Surrogate-model predictions for materials that may not exist:

crystal & space group & case & functional & remark & result \\
\hline
melt-quenched amorphous aluminum germanium silicon oxide (Ge/(Al+Ge+Si) = 0.22, Si/(Al+Ge+Si) = 0.19) & - & - & ML-r2SCAN+rVV10 & a learned potential made the glass & E-modulus 111 GPa \\
Sc$_{6}$Ti$_{2}$Be$_{6}$Co$_{7}$ & C2, no. 5 & - & ML-DFT (PBEsol) & - & bulk modulus B$_{0}$ 126 GPa \\
Mg$_{2}$Hf$_{2}$Te$_{4}$IBr$_{3}$ & P3m1, no. 156 & - & ML-HSE06 hybrid DFT & - & estimated electronic band gap 0.69 eV \\
KAlTe2 & I4/mcm & - & ML-DD-r2SCANH with spin-orbit coupling & - & estimated electronic band gap 2.83 eV \\
Ga$_{4}$SnSb$_{2}$Se & I-42m, no. 121 & absolute temperature 300 K & ML-r2SCAN+rVV10 & - & isotopically pure κ$_{ph}$ 10.4 W/(m·K) \\
Y$_{7}$GeTi$_{8}$Al$_{27}$N & P1, no. 1 & - & ML-PBE0 & - & estimated electronic band gap 0.13 eV \\
C$_{9}$H$_{10}$ClFO$_{2}$S & P-1, no. 2 & - & ML-r2SCAN+rVV10 & without LO-TO splitting & highest Γ-point phonon frequency 3125 cm-1 \\
SnO2-terminated BaSnO$_{3}$(001) covered by Cu(111) & - & - & ML-r2SCAN+rVV10 with HSE06 band edges & - & barrier height Φ$_{Bn}$ 0.03 eV \\
P63/mmc Zn(0001) on R-3m B6P(10-11) & - & - & ML-r2SCAN+rVV10 with HSE06 band edges & this method failed a lab check & barrier height Φ$_{Bn}$ 1.61 eV \\
melt-quenched amorphous silicon lanthanum sodium oxide (La/(Si+La+Na) = 0.26, Na/(Si+La+Na) = 0.05) & - & - & ML-r2SCAN+rVV10 & a learned potential made the glass & E-modulus 67 GPa \\
Sn & I4$_{1}$/amd, no. 141 & dilute Pr solute & ML-r2SCAN meta-GGA & - & solution energy relative to the elemental solute -1.43 eV \\
melt-quenched amorphous gallium magnesium indium zinc oxide (Mg/(Ga+Mg+In+Zn) = 0.32, In/(Ga+Mg+In+Zn) = 0.18, Zn/(Ga+Mg+In+Zn) = 0.07) & - & - & ML-r2SCAN meta-GGA & a learned potential made the glass & static dielectric constant ε$_{0}$ 11.9 \\
bilayer CrO2F2 & - & - & ML-r2SCAN+rVV10 & this method failed a lab check & ideal work of separation 0.248 J/m² \\
Ta2WO7 & Immm & - & ML-r2SCAN meta-GGA & - & bulk modulus B$_{0}$ 247 GPa \\
AuSbTe$_{4}$ & C2/m, no. 12 & - & ML-r2SCAN+rVV10 & - & bulk modulus B$_{0}$ 47.0 GPa \\
CdIn$_{4}$Sb$_{4}$S & R3m, no. 160 & neutral indium-site vacancy ($\mathrm{V_{In}}$), under indium-rich conditions & ML-r2SCAN+rVV10 & - & formation enthalpy 2.29 eV \\